Q: What does ML-DFT (r2SCAN) give for a Hf1 Pd2 Y1(01-18) slab [R-3m]?
A: The surface energy is 1.40 J/m².

Task: estimate the ML-r2SCAN+rVV10 result for the (111) surface of K6Si8HgS4 [P-1].
Answer: surface energy 0.41 J/m²

Q: What does ML-r2SCAN+rVV10 give for an As3 La4 Sb1(001) slab [Pmmm]?
A: The surface energy is 0.76 J/m².

Q: What does ML-r2SCAN+rVV10 give for a Hf1 K2 Pt3 S4 Te2(201) slab [C2/m]?
A: The surface energy is 0.44 J/m².